crystal & method & remark & density (d) [g/cm^3] \\
\hline
As$_{38}$Ta$_{34}$Se$_{28}$ glass & ML-r2SCAN+rVV10 & a learned potential made the glass & 8.4 \\
non-crystalline Zr$_{77}$Cr$_{12}$B$_{11}$ & ML-r2SCAN & a learned potential made the glass & 6.4 \\
72.7ZnO–18.2GeO$_{2}$–8.1HfO$_{2}$–1Ga$_{2}$O$_{3}$ glass (mol%) & ML-r2SCAN+rVV10 & a learned potential made the glass & 5.8 \\
60.7SiO$_{2}$–27.2ZrO$_{2}$–4.7Al$_{2}$O$_{3}$–7.3TiO$_{2}$ glass (mol%) & ML-r2SCAN+rVV10 & a learned potential made the glass & 3.1 \\
amorphous Hf45Ta30Si18In7 oxide & ML-r2SCAN+rVV10 & a learned potential made the glass & 7.4 \\
amorphous Ti77Hf17Ta6 oxide & ML-r2SCAN+rVV10 & a learned potential made the glass & 5.3 \\
46Ta$_{2}$O$_{5}$–30.7ZnO–14.6TiO$_{2}$–8.8GeO$_{2}$ glass (mol%) & ML-r2SCAN+rVV10 & a learned potential made the glass & 6.9 \\
Al$_{0.84}$Si$_{0.16}$O$_{0.632}$N$_{0.632}$ glass & ML-r2SCAN+rVV10 & a learned potential made the glass & 3.1 \\
amorphous Ca5Sn78Se14Te3 & ML-r2SCAN+rVV10 & a learned potential made the glass & 5.7 \\
La$_{49}$Sb$_{6}$Te$_{26}$As$_{19}$ glass & ML-r2SCAN+rVV10 & a learned potential made the glass & 6.1 \\
As$_{28}$Se$_{34}$Zn$_{38}$ glass & ML-r2SCAN+rVV10 & a learned potential made the glass & 4.9 \\
amorphous Nb37Ga30Te17Ti16 oxide & ML-r2SCAN+rVV10 & a learned potential made the glass & 4.7 \\
amorphous Hf68Ca32 oxide & ML-r2SCAN+rVV10 & a learned potential made the glass & 7.5 \\
amorphous Zn63Ti20Ga17 oxide & ML-r2SCAN+rVV10 & a learned potential made the glass & 5.1 \\
amorphous N73Zn27 oxide & ML-r2SCAN+rVV10 & a learned potential made the glass & 3.8 \\
As$_{30}$Sb$_{21}$S$_{49}$ glass & ML-r2SCAN+rVV10 & a learned potential made the glass & 3.9 \\
amorphous Ti79Zn13Ta8 oxide & ML-r2SCAN+rVV10 & a learned potential made the glass & 4.6 \\
Si$_{28}$Sb$_{44}$S$_{28}$ glass & ML-r2SCAN+rVV10 & a learned potential made the glass & 4.0 \\
amorphous Zn45Ti39Nb16 oxide & ML-r2SCAN+rVV10 & a learned potential made the glass & 4.8 \\
45.9Ta$_{2}$O$_{5}$–49.6SrO–4.5Nb$_{2}$O$_{5}$ glass (mol%) & ML-r2SCAN+rVV10 & a learned potential made the glass & 6.6 \\
81.7SiO$_{2}$–11.2P$_{2}$O$_{5}$–7.1La$_{2}$O$_{3}$ glass (mol%) & ML-r2SCAN+rVV10 & a learned potential made the glass & 2.8 \\
Si$_{0.87}$Zr$_{0.13}$O$_{0.8}$N$_{0.8}$ glass & ML-r2SCAN+rVV10 & a learned potential made the glass & 3.1 \\
Si$_{0.82}$Zr$_{0.13}$B$_{0.05}$O$_{1.202}$N$_{0.515}$ glass & ML-r2SCAN+rVV10 & a learned potential made the glass & 2.9 \\
amorphous Zr73Hf17Sn10 oxynitride with 40% N & ML-r2SCAN+rVV10 & a learned potential made the glass & 6.5 \\
48.1PbO–23.5Bi$_{2}$O$_{3}$–28.4SiO$_{2}$ glass (mol%) & ML-r2SCAN+rVV10 & a learned potential made the glass & 7.4 \\
83Ga$_{2}$O$_{3}$–17In$_{2}$O$_{3}$ glass (mol%) & ML-r2SCAN+rVV10 & a learned potential made the glass & 5.6 \\
91.3TeO$_{2}$–8.7Al$_{2}$O$_{3}$ glass (mol%) & ML-r2SCAN+rVV10 & a learned potential made the glass & 5.3 \\
79SiO$_{2}$–11ZnO–10ZrO$_{2}$ glass (mol%) & ML-r2SCAN+rVV10 & a learned potential made the glass & 2.7 \\
non-crystalline Hf$_{79}$Al$_{16}$B$_{5}$ & ML-r2SCAN & a learned potential made the glass & 12.3 \\
Zr$_{32}$In$_{28}$S$_{40}$ glass & ML-r2SCAN+rVV10 & a learned potential made the glass & 5.5 \\
amorphous Al36Zn35Sn23In6 oxide & ML-r2SCAN+rVV10 & a learned potential made the glass & 5.1 \\
33.3P$_{2}$O$_{5}$–37.3HfO$_{2}$–29.3SrO glass (mol%) & ML-r2SCAN+rVV10 & a learned potential made the glass & 4.6 \\